{"formula": "VFe3Si2", "sg": "P-3m1", "case": "(10-12) surface", "xc": "ML-PBEsol", "work function [eV]": 4.83}
{"formula": "Cd3HgSe4", "sg": "Pmn21", "case": "Se vacancy, in the growth regime where the defect forms most readily", "xc": "ML-r2SCAN+rVV10 with HSE06 band edges", "remark": "further charges may be stable", "formation energy with Fermi level in mid gap [eV]": 1.38}
{"formula": "Ca7ZnTe8", "sg": "F-43m", "case": "Zn-site Li", "xc": "ML-DD-RSH-CAM", "remark": "further charges may be stable", "transition level above valence band (0/-1) [eV]": 0.92}
{"formula": "C34H22Ta2O6", "sg": "P-1", "xc": "ML-r2SCAN+rVV10", "formation energy [eV per atom]": -0.19}
{"formula": "non-crystalline Si0.46Hf0.42Al0.12O1.94", "xc": "ML-r2SCAN+rVV10", "remark": "a learned potential made the glass", "Young's modulus [GPa]": 94}
{"formula": "germanium diarsenide", "sg": "Pm", "case": "(10-1)-oriented surface, from the bulk band edges", "xc": "ML-r2SCAN+rVV10", "ionization potential [eV]": 5.03}
{"formula": "V12Al3As", "sg": "Pmmm", "xc": "ML-r²SCAN", "shear modulus [GPa]": 55}
{"formula": "TiGa2Sc", "sg": "I-4m2", "case": "(112) surface", "xc": "ML-r²SCAN", "work function [eV]": 4.01}
{"formula": "K3ReO2(CN)4", "sg": "P21/m", "xc": "ML-r²SCAN", "hole mass [m_e]": 17.9}
{"formula": "double perovskite La2CoTiO6", "case": "evaluated at temperature T = 300 K", "xc": "ML-r2SCAN+U", "isotopically pure lattice thermal conductivity [W/(m K)]": 4.0}
{"formula": "tetragonal MgF2(100)/orthorhombic AlGaN2(100) [wurtzite (11-20)] interface", "xc": "ML-r2SCAN+rVV10", "remark": "this method failed a lab check", "work of separation [J/m²]": 1.90}
{"formula": "CsV12Mo14Sb4", "sg": "P4/mmm", "xc": "ML-r²SCAN", "shear modulus [GPa]": 47.9}